Estimated by a model fitted to DFT

| formula | method | remark | work of separation [J/m²] |
|---|---|---|---|
| P4/nmm LaCuOS(001) on Ibam Na3AgO2(001) | estimated r²SCAN+rVV10 | - | 1.75 |
| film of NiTe2 (0001) on Pt (100) | estimated r²SCAN+rVV10 | - | 2.51 |
| film of TiIr3 (110) on Si2N2O (100) | estimated r²SCAN+rVV10 | this method failed a lab check: work of separation | 3.32 |
| film of Cu2GeTe3 (101) on TiSi2 (001) [Fddd] | estimated r²SCAN+rVV10 | - | 1.77 |
| film of CrB (021) on Cu (100) | estimated r²SCAN+rVV10 | - | 4.07 |
| Fm-3m VH2(110) on I-42d ZnGeAs2(101) | estimated r²SCAN+rVV10 | this method failed a lab check: work of separation | 1.16 |
| Sb (0001)/WC-terminated W2C (110) (ζ-Fe2N type) interface | estimated r²SCAN+rVV10 | this method has passed no lab check, and failed one on pairs that react | 2.09 |
| P-6m2 TaN(11-20) on Pnma NiGe(101) | estimated r²SCAN+rVV10 | - | 3.07 |
| I4/m Nb5Te4(110) on P-3m1 HfS2(0001) | estimated r²SCAN+rVV10 | this method failed a lab check: work of separation | 0.31 |
| film of TaNi3 (001) on NdHg (110) | estimated r²SCAN+rVV10 | - | 2.96 |
| film of cubic ZnS (100) on AgAuF4 (100) | estimated r²SCAN+rVV10 | - | 0.73 |
| film of TiSe2 (0001) on Ba2PbO4 (001) | estimated r²SCAN+rVV10 | this method failed a lab check: work of separation | 0.47 |
| film of YSe (100) on Rb2O (111) | estimated r²SCAN+rVV10 | this method failed a lab check: work of separation | 0.26 |
| film of Na (100) on SrHfO3 (101) | estimated r²SCAN+rVV10 | this method failed a lab check: work of separation | 0.94 |
| film of CrN (100) on ZnAl2O4 (100) | estimated r²SCAN+rVV10 | - | 2.03 |
| film of Pa (101) on LuMg (100) | estimated r²SCAN+rVV10 | - | 3.06 |